Approximate values from a learned model (not first-principles results):

Er5Si2Sb(102) surface (space group I4/mcm) / ML-r²SCAN / work function φ: 3.31 eV